Estimated by a model fitted to DFT

When the Zr_Ga-H_i complex in wurtzite GaN (space group P63mc) is calculated with surrogate HSE06, the binding energy (positive if they attract) (between neutral defects) is 1.94 eV.

We ran ML-predicted HSE06 on interstitial N beside Mo substituting for In in bixbyite In2O3 and found that its reaction energy gain for Mo_In(+3) + N_i(+1) → Mo_In–N_i(+4) is -0.91 eV.

We ran ML-predicted HSE06 on Mo on La's site next to Si on La's site in rhombohedral LaAlO3 and found that its binding energy, neutral complex from neutral partners is 0.77 eV.

When Hf on Al's site next to Re on Al's site in wurtzite AlN (space group P63mc) is calculated with ML-HSE06, the binding energy, neutral complex from neutral partners is 1.5 eV.

We ran surrogate HSE06 on Mo substituting for In beside Ca substituting for In in zinc-blende InP and found that its reaction energy gain for Ca_In(-1) + Mo_In(+1) → Ca_In–Mo_In(0) is 0.38 eV.

We ran ML-HSE06 on an empty Hf lattice site in the first coordination shell of substitutional B on the Hf site in monoclinic HfO2 (space group P21/c) and found that its complex binding energy, B_Hf(0) + v_Hf(0) → B_Hf–v_Hf(0) is 1.34 eV.

When Ga occupying one Cu site immediately neighbouring the Na interstitial in Cu2O (space group Pn-3m) is calculated with surrogate HSE06, the binding energy at E_F = the conduction band's bottom is 0.04 eV.

When the first-neighbour pair formed by a single Y atom replacing Al and As occupying one Al site in θ-Al2O3 (space group C2/m) is calculated with ML-estimated HSE06, the binding energy (positive if they attract) (Fermi level at mid-gap) is 0.21 eV.

We ran surrogate HSE06 on the Ni_Sn-Ti_Sn complex in cassiterite (SnO2) and found that its binding energy in the neutral charge state is 0.26 eV.

When interstitial oxygen beside a Ga_Al substitution in zinc-blende AlAs is calculated with ML-predicted HSE06, the complex binding energy with E_F at the conduction band's bottom is 0.02 eV.

We ran surrogate HSE06 on the C_O-Ni_i complex in bixbyite Sc2O3 and found that its binding energy of the 0 complex is 1.76 eV.

We ran ML-predicted HSE06 on a nearest-neighbor pair of a H atom at an interstitial site and Ag replacing a Ca atom in fluorite CaF2 and found that its binding energy (positive if they attract) (Ag_Ca(0) + H_i(+1) → Ag_Ca–H_i(+1)) is 0.53 eV.